Estimates for ideal, clean interfaces

estimated r²SCAN+rVV10 run on I4/mcm Ni2B(211) on Pm-3m YbIn(110) finished: work of separation = 3.15 J/m²
estimated r²SCAN+rVV10 run on Hf (0001)–MgWO₄ (−111) (wolframite type) interface (remark: this method failed a lab check: a work of adhesion's change between two substrates) finished: work of separation = 2.94 J/m²
estimated r²SCAN+rVV10 run on MnPd (101)/Ti₃InN (100) finished: work of separation = 3.11 J/m²
estimated r²SCAN+rVV10 run on LuS (100)/YCrO₃ (001) (remark: this method failed a lab check: work of separation) finished: work of separation = 2.4 J/m²
estimated r²SCAN+rVV10 run on monoclinic MoO₂ (010)/Rh (111) finished: work of separation = 2.18 J/m²
estimated r²SCAN+rVV10 run on RuGe (110)/Li₂AgSb (110) finished: work of separation = 1.58 J/m²
estimated r²SCAN+rVV10 run on TaSi₂ (0001)/Mg₃Sb₂ (0001) (remark: this method failed a lab check: work of separation) finished: work of separation = 1.89 J/m²
estimated r²SCAN+rVV10 run on Pm-3m CuAu3(111) on P3121 GaPO4(0001) (remark: this method failed a lab check: work of separation) finished: work of separation = 1.26 J/m²
estimated r²SCAN+rVV10 run on PtP₂ (110)/hexagonal MoS₂ (0001) finished: work of separation = 0.32 J/m²
estimated r²SCAN+rVV10 run on Be(0001) on LaPO4(001) (monazite structure) (remark: this method failed a lab check: a work of adhesion's change between two substrates) finished: work of separation = 0.66 J/m²
estimated r²SCAN+rVV10 run on P63mc BeO(10-10) on Pnma GeSe(100) finished: work of separation = 0.39 J/m²
estimated r²SCAN+rVV10 run on TiGa₃ (001)/Os (10-11) finished: work of separation = 5.36 J/m²
estimated r²SCAN+rVV10 run on F-43m CuI(110) on R-3m RbLuSe2(10-14) finished: work of separation = 0.38 J/m²
estimated r²SCAN+rVV10 run on Fm-3m Co2MnSi(110) on P63/mcm Hf5Si3(10-10) finished: work of separation = 4.07 J/m²
estimated r²SCAN+rVV10 run on Fe₃Al₂Si₄ (001)/Ti₂InN (0001) finished: work of separation = 4.31 J/m²
estimated r²SCAN+rVV10 run on Ti₂O (01-11)/CuAu (001) finished: work of separation = 3.09 J/m²
estimated r²SCAN+rVV10 run on InTe (100)/Ir (100) finished: work of separation = 2.39 J/m²
estimated r²SCAN+rVV10 run on Mo₂N (001)/BaMg₂Bi₂ (0001) (remark: this method failed a lab check: work of separation) finished: work of separation = 1.41 J/m²
estimated r²SCAN+rVV10 run on ZnSe (110)/CuGaSe₂ (101) finished: work of separation = 0.37 J/m²
estimated r²SCAN+rVV10 run on Pr₂O₂Te (101)/ZrSiO₄ (100) finished: work of separation = 0.72 J/m²
estimated r²SCAN+rVV10 run on Fdd2 PtF4(100) on Pnma LaGaO3(110) finished: work of separation = 2.37 J/m²
estimated r²SCAN+rVV10 run on F-43m AlAs(110) on P-4m2 HgCdTe2(100) [zincblende (110)] finished: work of separation = 0.58 J/m²
estimated r²SCAN+rVV10 run on Nb₃Sn (110)/Rh₂O₃ (001) (remark: this method failed a lab check: work of separation) finished: work of separation = 5.8 J/m²
estimated r²SCAN+rVV10 run on Au (110)/RbDyO₂ (10-14) (remark: this method failed a lab check: work of separation) finished: work of separation = 0.9 J/m²
estimated r²SCAN+rVV10 run on TaNi₂ (001)/SrSi₆N₈ (100) (remark: this method failed a lab check: work of separation) finished: work of separation = 2.87 J/m²
estimated r²SCAN+rVV10 run on Co₂MnGa (110)/MoGe₂ (001) finished: work of separation = 3.55 J/m²
estimated r²SCAN+rVV10 run on HfW₂ (110)/HoNiSb (110) (remark: this method failed a lab check: work of separation) finished: work of separation = 3.26 J/m²
estimated r²SCAN+rVV10 run on TaIr₃ (110)/ZnAl₂O₄ (110) (remark: this method failed a lab check: work of separation) finished: work of separation = 2.45 J/m²
estimated r²SCAN+rVV10 run on Pd₂Ge (10-10)/PtSn (10-11) finished: work of separation = 2.78 J/m²
estimated r²SCAN+rVV10 run on Ba₂OTe (001)/MgI₂ (0001) finished: work of separation = 0.23 J/m²
estimated r²SCAN+rVV10 run on Ti₂O₃ (11-20)/Ir (100) finished: work of separation = 3.12 J/m²
estimated r²SCAN+rVV10 run on Fd-3m HfMo2(111) on P63/m AcCl3(10-10) (remark: this method failed a lab check: work of separation) finished: work of separation = 0.96 J/m²